Output of a DFT surrogate for materials that may not exist (not simulated directly).

* Ca$_{2}$S$_{9}$Sc$_{6}$(2$\bar{1}$$\bar{1}$2) (P$\bar{3}$1m, no. 162): ML-DFT-r2SCAN specific surface energy 0.60 J/m^2
* Cd5Te4Se (R3m), (11-20) surface: ML-r2SCAN+rVV10 specific surface energy 0.35 J/m^2